According to ML-r2SCAN+rVV10 with HSE06 band edges, Al on the Mg site in AgMgGaSe3 in Cm, #8 (remark: further charges may be stable) has a (0/+1) level's depth below the conduction band minimum of 0.0 eV.